These calculated values have been blurred a little, so none is exact

{"formula": "wurtzite AlN", "case": "first-neighbour pair formed by a single O atom replacing N and one Y atom in place of a host Al atom", "xc": "approximate HSE06", "E(+1/-1) − E_VBM [eV]": 5.01}
{"formula": "CdTe", "sg": "F-43m", "case": "interstitial platinum diffusion, zinc-blende, charge 0", "xc": "approximate r2SCAN", "migration barrier (in all three dimensions) [eV]": 0.82}
{"formula": "MgO", "sg": "Fm-3m", "case": "Sc-on-Mg substitution and F on the O sublattice on neighbouring sites", "xc": "approximate HSE06", "transition level below conduction band (+1/0) [eV]": 0.27}
{"formula": "bixbyite Y2O3", "case": "Al on Y's site next to Si on Y's site", "xc": "approximate HSE06", "remark": "the host may rearrange around Al_Y–Si_Y(+3)", "binding energy of the +3 complex [eV]": 0.2}
{"formula": "polar orthorhombic HfO2", "case": "N_O-N_O pair", "xc": "approximate HSE06", "binding energy (positive if they attract) (N_O(-1) + N_O(-1) → N_O–N_O(-2)) [eV]": -0.22}
{"formula": "alpha-Al2O3", "sg": "R-3c", "case": "Ga in place of one Al atom paired with N on the O site", "xc": "approximate HSE06", "energy gain upon Ga_Al(0) + N_O(+1) → Ga_Al–N_O(+1) [eV]": 0.07}
{"formula": "alpha-quartz GeO2", "case": "nearest-neighbour pair of H at an interstitial site and the O monovacancy", "xc": "approximate HSE06", "remark": "the host may rearrange around H_i(-1)", "complex binding energy with E_F at the conduction band's bottom [eV]": 0.34}
{"formula": "InP", "sg": "F-43m", "case": "mobile interstitial Ta, q = +4, zinc-blende, unpaired electrons: 1", "xc": "approximate r2SCAN", "migration barrier (in all three dimensions) [eV]": 1.69}
{"formula": "monoclinic ZrO2", "case": "Mg substituting for Zr next to a Ti atom occupying a Zr site", "xc": "approximate HSE06", "reaction energy gain for Mg_Zr(-2) + Ti_Zr(-1) → Mg_Zr–Ti_Zr(-3) [eV]": -0.15}
{"formula": "silicon", "case": "Sn at a Si site paired with a V_Si vacancy", "xc": "approximate HSE06", "binding energy of the complex formed via Sn_Si(0) + v_Si(+1) → Sn_Si–v_Si(+1) [eV]": 1.69}
{"formula": "beta-Si3N4", "sg": "P63/m", "case": "first-neighbour pair formed by interstitial O and the C_N substitutional defect", "xc": "approximate HSE06", "ε(0/-1) referenced to the valence band edge [eV]": 1.38}
{"formula": "4H-SiC", "case": "nearest-neighbour configuration of the P-on-C substitution and F substituting for C", "xc": "approximate HSE06", "binding energy (positive if they attract) (Fermi level at mid-gap) [eV]": 0.4}
{"formula": "α-quartz SiO2", "case": "B at a Si site", "xc": "approximate HSE06", "E(0/-1) − E_VBM [eV]": 1.79}
{"formula": "LaAlO3", "sg": "R-3c", "case": "Ag_i carrying total charge +1, rhombohedral", "xc": "approximate HSE06", "migration barrier (in all three dimensions) [eV]": 0.85}
{"formula": "wurtzite BeO", "case": "Na interstitial, q = +1", "xc": "approximate r2SCAN", "rate-limiting migration barrier (within the (0 0 1) plane) [eV]": 0.42}
{"formula": "HfZrO4", "sg": "Pc", "case": "Ta on Hf's site next to interstitial H, an ordered alloy", "xc": "approximate HSE06", "remark": "some electrons of Ta_Hf–H_i(-6) may be the host's own; Ta_Hf–H_i(-6) may not be converged; the host may rearrange around Ta_Hf–H_i(-6); Ta_Hf(-5) may not be converged", "energy released by the reaction Ta_Hf(-5) + H_i(-1) → Ta_Hf–H_i(-6) [eV]": 0.12}
{"formula": "monoclinic Ga2O3", "case": "nearest-neighbor pair of substitutional sulfur on the oxygen sublattice and substitutional lithium on the gallium sublattice", "xc": "approximate HSE06", "transition level above valence band (0/-2) [eV]": 2.61}
{"formula": "crystalline InGaZnO4, with Ga and Zn ordered in rows", "case": "substitutional nitrogen on the oxygen sublattice beside aluminum replacing a gallium atom", "xc": "approximate HSE06", "remark": "the host may rearrange around N_O(+2)", "energy gain upon Al_Ga(0) + N_O(+2) → Al_Ga–N_O(+2) [eV]": 0.32}
{"formula": "2H-WS2", "case": "O-on-S substitution as a nearest neighbour of substitutional O on the S site", "xc": "approximate HSE06", "E_B (neutral) [eV]": -0.08}
{"formula": "α-GaN", "case": "first-neighbour pair formed by substitutional F on the N site and one Li atom in place of a host Ga atom", "xc": "approximate HSE06", "thermodynamic charge transition level (+1/0) from the valence band [eV]": 0.46}
{"formula": "cubic BAs", "sg": "F-43m", "case": "one As atom in place of a host B atom in the first coordination shell of the B monovacancy", "xc": "approximate HSE06", "E_B (neutral) [eV]": 2.76}
{"formula": "AlAs", "case": "interstitial Br atom with charge -1, zinc-blende", "xc": "approximate HSE06", "migration barrier (in all three dimensions) [eV]": 0.75}
{"formula": "diamond-cubic Ge", "sg": "Fd-3m", "case": "complex of substitutional B on the Ge sublattice and Sn in place of one Ge atom", "xc": "approximate HSE06", "charge-neutral pair binding energy [eV]": -0.51}
{"formula": "bulk 2H-MoS2", "case": "Nb substituting for Mo beside N on the S site", "xc": "approximate HSE06", "complex binding energy, N_S(0) + Nb_Mo(-1) + h⁺ → N_S–Nb_Mo(0) [eV]": 0.71}
{"formula": "cubic BN", "case": "one S atom in place of a host N atom paired with the B monovacancy at nearest-neighbour distance", "xc": "approximate HSE06", "thermodynamic -1/-2 level above the valence band [eV]": 3.15}